ML-r²SCAN gives monoclinic AlCrSiGe2Pd8 (C2) an estimated energy gap of 0.0 eV.

ML-r²SCAN gives a dilute Fe impurity in fcc copper an enthalpy of solution from the pure element of 0.7 eV.

ML-r²SCAN and r²SCAN+rVV10 predicts that InSb2O4Cl (C2/m) has an ε(0) of 21.

ML-r²SCAN+rVV10 with HSE06 band edges predicts that As vacancy in Mg2As2Se6 (R-3) (in the growth that favours it most) (remark: further charges may be stable) has a defect formation energy at mid-gap of 1.7 eV.